# Approximate values from a learned model for materials that may not exist (not calculations)

| Crystal | Functional | Remark | Work of separation [J/m²] |
|---|---|---|---|
| film of Ni(001) on VB(111) | ML-r2SCAN+rVV10 | this method failed a lab check | 5.09 |